{"compound": "TlAcTe2", "space_group": "Fm-3m", "system": "(331) surface", "method": "ML-r2SCAN+rVV10", "E_vac − E_VBM [eV]": 4.57}
{"compound": "monoclinic GeN3P", "space_group": "Cc", "system": "(010)-oriented surface", "method": "ML-r2SCAN meta-GGA", "E_vac − E_VBM [eV]": 6.46}
{"compound": "Y12GeO20", "space_group": "I-4", "system": "(130) surface", "method": "ML-r2SCAN meta-GGA", "E_vac − E_VBM [eV]": 5.13}
{"compound": "triclinic yttrium palladium oxide (Y4PdO7)", "space_group": "P-1", "system": "(1-10)-oriented surface", "method": "ML-r2SCAN meta-GGA", "E_vac − E_VBM [eV]": 5.15}
{"compound": "rhombohedral gadolinium bismuth oxide (GdBiO3)", "space_group": "R-3", "system": "(11-26)-oriented surface", "method": "ML-r2SCAN meta-GGA", "E_vac − E_VBM [eV]": 4.61}
{"compound": "C6H2Br2ClF", "space_group": "P21/c", "system": "(001) surface", "method": "ML-r2SCAN+rVV10", "E_vac − E_VBM [eV]": 6.12}
{"compound": "trigonal Cs2F13LiMo2Sn", "space_group": "P-31c", "system": "(10-11)-oriented surface", "method": "ML-r2SCAN+U", "E_vac − E_VBM [eV]": 5.35}
{"compound": "monoclinic neodymium nickel manganese oxide (Nd2NiMnO6)", "space_group": "P2_1/c", "system": "(100)-oriented surface", "method": "ML-r2SCAN+U", "remark": "4f levels left out", "E_vac − E_VBM [eV]": 5.82}
{"compound": "GaCr3HfSe8", "space_group": "R3m", "system": "(01-12) surface", "method": "ML-r2SCAN meta-GGA", "E_vac − E_VBM [eV]": 5.53}
{"compound": "Mn3CrO6", "space_group": "P-31c", "system": "(10-10) surface", "method": "ML-r2SCAN+U", "E_vac − E_VBM [eV]": 5.21}
{"compound": "Bi3CuO5", "space_group": "P21/m", "system": "(001) surface", "method": "ML-r2SCAN+U+rVV10", "E_vac − E_VBM [eV]": 4.54}
{"compound": "Cs4MgBi2", "space_group": "P21/c", "system": "(010) surface", "method": "ML-r2SCAN meta-GGA", "E_vac − E_VBM [eV]": 2.09}